Learned estimates of DFT results for known or invented materials (not first-principles results).

formula; space group; system; functional; remark; result
hexagonal WS2(0001) with a cubic CsCl(110) overlayer; -; -; ML-r²SCAN+rVV10 with HSE06 band edges; -; valence band offset E_v(CsCl) − E_v(WS2) -1.3 eV
(001)-oriented tetragonal MnSb2Sr surface; P4/nmm; -; ML-r2SCAN; -; WF 4.8 eV
In0.9375Ga0.0625As/In0.0625Al0.9375As on GaAs(001); -; -; ML-HSE06+SOC; this method failed a lab check; conduction band offset E_c(In0.0625Al0.9375As) − E_c(In0.9375Ga0.0625As) 0.8 eV
(001)-oriented tetragonal Cr2NiO7 surface; I41/a; from the bulk band edges; ML-r2SCAN; -; VBM depth below vacuum 8.5 eV
orthorhombic CaCu6In6; Immm; -; ML-r2SCAN; -; B_0 88 GPa
orthorhombic K2Te3Ti; Cmc21; Te-on-K antisite (Te_K); ML-HSE06; further charges may be stable; (0/-) CTL above the VBM 0.8 eV
SrGeO3/SrSnO3, (001) orientation, at the in-plane lattice constant of Sr0.5Ca0.5SnO3; -; -; an ML model of a dielectric-dependent hybrid+SOC; this method failed a lab check; conduction band offset E_c(SrSnO3) − E_c(SrGeO3) 1.5 eV
cubic YPd3(110)/pyrite-type RuSe2(100) junction; -; -; ML-r²SCAN+rVV10; this method failed a lab check; W_sep 2.2 J m⁻²
amorphous Si57Al35Sc8 oxide; -; -; ML-HSE06; a learned potential made the glass; predicted E_g (with band tails) 5.7 eV
trigonal Cu18MoO36Sc17; P-3m1; -; ML-r²SCAN and HSE06; -; high-frequency relative permittivity 4.8
Co3B/Ge(001) metal-semiconductor junction; -; -; ML-r²SCAN with HSE06 band edges; this method failed a lab check; Schottky barrier to the conduction band 0.6 eV
hexagonal GaPd3Sn2; P6mm; -; ML-r2SCAN; -; plasma frequency 5.2 eV
amorphous Li54Mo46 oxide; -; -; ML-r²SCAN+rVV10; a learned potential made the glass; modulus of elasticity in tension 53 GPa
amorphous Ge76Ta24 oxide; -; -; ML-r2SCAN; a learned potential made the glass; predicted E_g (with band tails) 3.9 eV
monoclinic Al2CS6Zn; C2/m; -; ML-r²SCAN+rVV10; -; enthalpy of formation -0.7 eV per atom
Mg2La on GaSb(001); -; -; ML-r²SCAN with HSE06 band edges; this method failed a lab check; Schottky barrier to the conduction band 0.1 eV
tetragonal Bi2O21Te6Y4; I41/a; -; ML-r²SCAN+U; -; electron effective mass m* 1.7 m0
single-layer MoSe2/Pt3Sn(111) interface; -; -; ML-r²SCAN+rVV10; -; energy per unit area to separate the interface into unrelaxed slabs 0.9 J m⁻²
(110)-oriented tetragonal BeCs2Sn surface; I-42d; -; an ML model of the study of adsorption in HSE06 (starting from r²SCAN+rVV10's structures); -; carbon adsorption energy calculated with the HSE06 hybrid functional 3.8 eV
monoclinic As2B3P; Cc; at T = 300 K; ML-r²SCAN+rVV10; -; κ_lat without phonon-isotope scattering 257 W/m·K
In0.875Ga0.125As/GaAs0.625Sb0.375 on AlAs0.1875P0.8125(001); -; -; ML-HSE06+SOC; this method failed a lab check; valence band offset E_v(In0.875Ga0.125As) − E_v(GaAs0.625Sb0.375) -0.3 eV
amorphous Co52Zr5P35N8 (at.%); -; -; ML-r2SCAN; "a learned potential made the glass; the modulus is about 15% above a fully relaxed glass's"; modulus of elasticity in tension 166 GPa
CoAl/N-terminated diamond(110) metal-semiconductor junction; -; -; ML-r²SCAN with HSE06 band edges; this method failed a lab check; Schottky barrier to the conduction band 2.5 eV
trigonal F4NaSc; P31; -; ML-HSE06; -; predicted band gap E_g 9.0 eV
monolayer ZrS2 on ZrSiTe; -; -; ML-r²SCAN+rVV10 with HSE06 band edges; this method failed a lab check; Schottky barrier to the conduction band 0.3 eV
monoclinic CaLaMnO6Ta; Pc; -; ML-r²SCAN+U and HSE06; -; high-frequency relative permittivity 4.2
tetragonal IO4Sc2Tm; P4/mmm; -; ML-r2SCAN; without LO-TO splitting; ω_max(Γ) 650 cm-1
monoclinic Mo3O12Y2; C2/c; neutral O-site vacancy (V_O), at the O-rich extreme; ML-r²SCAN+U; -; formation enthalpy 4.2 eV
(111)-oriented triclinic O31Se16 surface; P1; from the bulk band edges; ML-HSE06; -; VBM depth below vacuum 7.4 eV
a-SiO2/a-HfO2 interface with In–Y oxide interlayer (cation ratio 75:25); -; -; ML-r2SCAN; "a learned potential made the glass; this method failed a lab check; the HfO2 is largely crystalline"; change in threshold voltage -0.21 V
KTaxNb1−xO3 (x = 0.75)/CaxSr1−xZrO3 (x = 0.5), (001) orientation, at the in-plane lattice constant of SrHf0.5Sn0.5O3; -; -; an ML model of a dielectric-dependent hybrid+SOC; this method failed a lab check; conduction band offset E_c(Ca0.5Sr0.5ZrO3) − E_c(KTa0.75Nb0.25O3) 2.2 eV
HfRh on GaSb(110); -; -; ML-r2SCAN; -; interfacial energy σ 0.3 J m⁻²